Estimates, from a fitted model

For each compound: ML-estimated Young modulus [GPa]; ML-estimated fusion temperature [K]
La2N2.3568C0.5892 117 1800
Pb3H9C4I7 14.2 520